# ML estimates for materials that may not exist (not simulated directly)

compound; space group; functional; remark; result
Tl3SrBiTe4; Cm; ML-r²SCAN+rVV10; without LO-TO splitting; highest Γ-point phonon frequency 134 cm^-1
InSi2Ge2BrCl; P-1; ML-DFT (r2SCAN); -; G 15.8 GPa
BaAgScS3; Cmcm; ML-r²SCAN+rVV10; -; K_0 62 GPa
Ga1 La1 N4 Sc2 (321) surface; I-42m; ML-r²SCAN+rVV10; -; valence band maximum below the vacuum level 3.53 eV